# Values estimated by a neural network for materials that may not exist (not first-principles results)

Within ML-r²SCAN, O6 Sb1 Sr1 Ta1 [P1, no. 1] is found to have a slope of Eg versus pressure of 26 meV/GPa.